ScNi4Pd (F-43m) by ML-r²SCAN → current spin polarization 3 %
CoRuRh (P3m1) by ML-r²SCAN → current spin polarization -6 %
Mn4Fe4Si3Ge (I4mm) by ML-r²SCAN → current spin polarization 43 %
Y2TiRuGe2 (P-4m2) by ML-r²SCAN → current spin polarization 23 %
LiNa3Ir2O6 (C2/m) by ML-r²SCAN → current spin polarization -100 %
Ag6Ni3Ir (P21/m) by ML-r²SCAN → current spin polarization 42 %
TiNi6Sr (P4/mmm) by ML-r²SCAN → current spin polarization 7 %
YCoB (P4/nmm) by ML-r2SCAN+rVV10 → current spin polarization 9 %